Estimates, from a fitted model

Columns: ML-estimated band gap [eV]; ML-estimated Debye temperature θ_D [K]; ML-estimated heat of formation [eV/atom]
Ge0.5Si0.5O2 is 6.80 460 -2.6
Li0.92Ag0.08Ta3Sm4S12 is 1.03 270 -1.8
Ba3Sn0.39Bi2.61Se8 is 0.82 180 -1.2
FePSe is 0.29 580 -0.43
Ba2S5P2 is 3.16 220 -1.3
AgB4Se2I7O30 is 2.89 260 -0.9
Li3Sb0.5As0.5 is 1.54 400 -0.74
Ta3.2Nb0.8GaSe8 is 0.04 230 -0.9
Na2GaAgPdCl8 is 2.15 170 -1.3
InBi2IS4 is 1.47 190 -0.48
Nd2PCo0.9Ni0.1O6 is 2.66 440 -3.0
NiGeSiO5 is 4.76 620 -2.2
GdAgSnS4 is 1.64 230 -1.1
Tl13Ge4As3Se19 is 1.33 120 -0.33
Sn0.28Te0.24Pb0.76Se0.72 is 0.10 180 -0.44
K2ZnSi3Sn3Se14 is 2.06 180 -0.70
GaAs4Se8 is 1.51 180 -0.25
Cs3Bi0.06In1.94I9 is 2.06 100 -1.1
Zn3Se2S is 2.87 290 -0.9
PrBiP2O8 is 4.41 390 -2.7
NaSi2P3 is 1.98 390 -0.41
Yb2SrS4 is 2.39 270 -2.3
Cs3Bi1.1Sb0.9Br9 is 2.39 130 -1.3
CdTeBr is 2.17 150 -0.62